Estimates, from a fitted model

# ML-estimated Debye θ [K]; ML-estimated melting point [K]; ML-estimated formation enthalpy [eV/atom]
LaSi$_{2.8}$Al$_{0.2}$Au: 342, 1471, -0.57
Cs$_{3}$GaCl$_{6}$: 138, 773, -2.03
Sc$_{2}$Mn$_{9}$Co$_{4}$Sn$_{12}$: 329, 1218, -0.21
Sm2Ti2Mn3Sb6O19: 355, 1322, -2.31
Zr0.23Ti0.77Zn2: 361, 1382, -0.32
LaNiGe$_{3}$: 305, 1421, -0.66
Ti1.06Ni2Sn1.94: 314, 1396, -0.41
NbSiPd$_{2}$: 230, 1682, -0.60
Ge$_{1.89}$Sn$_{0.08}$Ti: 443, 1402, -0.47
EuBi3I11: 105, 668, -0.69
Ba$_{2}$Cu$_{2}$Sb$_{2}$O: 227, 1292, -1.18
GeOs: 282, 1794, -0.11
GaOI (space group P4/nmm): 204, 1090, -1.47
Nb0.95Ta0.05S2: 295, 1583, -1.20
Nd3Sn4Ir37: 288, 2282, -0.19
YCu$_{2}$Ba$_{2}$Se$_{2}$O$_{4}$: 279, 1524, -2.25